Estimated by a model fitted to DFT

With estimated r2SCAN+rVV10, we obtain for Pm-3m Cu3Au(100) on Fm-3m HfB12(100) a work of separation per unit area of 3.85 J/m2.

Calculations on P6222 NbGe2(0001) on I41/amd ThCl4(101) with estimated r2SCAN+rVV10 (remark: this method failed a lab check: work of separation) yield a work of separation per unit area of 0.71 J/m2.

Calculations on fcc Pt(111) on a rock-salt InTe(111) substrate with estimated r2SCAN+rVV10 yield a work of separation per unit area of 2.53 J/m2.

Calculations on Pmmn TaNi3(100) on P42/mnm MoO2(101) with estimated r2SCAN+rVV10 yield a work of separation per unit area of 3.03 J/m2.